Surrogate-model predictions

zinc-blende ZnS (space group F-43m), Cl on S's site next to Si on S's site | ML-HSE06 hybrid DFT | binding energy (positive if they attract) (Fermi level at mid-gap) 0.61 eV
β-Ga2O3, defect pair of indium substituting for gallium and scandium substituting for gallium | ML-HSE06 hybrid DFT | binding energy (positive if they attract) (Fermi level at the conduction band's bottom) 0.01 eV